Rough figures, taken from calculations and perturbed at random

compound	case	functional	binding energy of the complex formed via C_O(-2) + F_O(+1) → C_O–F_O(-1) [eV]
baddeleyite-type HfO2	C_O-F_O complex	approximate HSE06	0.99